Surrogate-model predictions (not calculations)

Q: What does ML-r2SCAN+rVV10 give for amorphous N74Te26 oxide (remark: a learned potential made the glass)?
A: The formation energy is -1.07 eV/atom.